Neural-network predictions for real and hypothetical materials

[ML-DFT-r2SCAN] monoclinic Sr3PtBi3 in C2/m, No. 12: electron-phonon resistivity at 300 K = 104 micro-ohm cm
[ML-PBEsol+SOC] Zr2Ni3Te2Se3 in Pmmm: electron-phonon resistivity at 300 K = 85 micro-ohm cm
[ML-DFT-r2SCAN] Ca3Al in P63/mmc: electron-phonon resistivity at 300 K = 50 micro-ohm cm
[ML-PBEsol+SOC] orthorhombic HfCo2O in Cmmm, No. 65: electron-phonon resistivity at 300 K = 35 micro-ohm cm
[ML-DFT-PBEsol] MnNi7 in Fm-3m: electron-phonon resistivity at 300 K = 3.1 micro-ohm cm
[ML-DFT-r2SCAN] monoclinic Li5Sc5Si6 in C2/m, No. 12: electron-phonon resistivity at 300 K = 81 micro-ohm cm
[ML-DFT-r2SCAN] trigonal TiTaAuN in P-3m1, No. 164: electron-phonon resistivity at 300 K = 33 micro-ohm cm
[ML-DFT-r2SCAN] cubic YAuAl4 in I-43d, No. 220: electron-phonon resistivity at 300 K = 27 micro-ohm cm
[ML-PBEsol+SOC] orthorhombic Fe4Mo2Ru2W in Immm, No. 71: electron-phonon resistivity at 300 K = 44 micro-ohm cm
[ML-DFT-r2SCAN] tetragonal Y3Pd2In in P4/mmm, No. 123: electron-phonon resistivity at 300 K = 25 micro-ohm cm
[ML-DFT-PBEsol] monoclinic Tb5YN4 in Cm, No. 8: electron-phonon resistivity at 300 K = 38 micro-ohm cm
[ML-DFT-r2SCAN] tetragonal SrGe2 in I4_1/amd, No. 141: electron-phonon resistivity at 300 K = 77 micro-ohm cm
[ML-DFT-PBEsol] cubic Ta3AlC in Pm-3m, No. 221: electron-phonon resistivity at 300 K = 52 micro-ohm cm
[ML-DFT-r2SCAN] orthorhombic LaAl2Ga5 in Immm, No. 71: electron-phonon resistivity at 300 K = 23 micro-ohm cm
[ML-DFT-PBEsol] Sc2PtZn3 in Fmmm: electron-phonon resistivity at 300 K = 32 micro-ohm cm
[ML-DFT-r2SCAN] Ca2Al9Ga3Cu3F in C2/m: electron-phonon resistivity at 300 K = 18 micro-ohm cm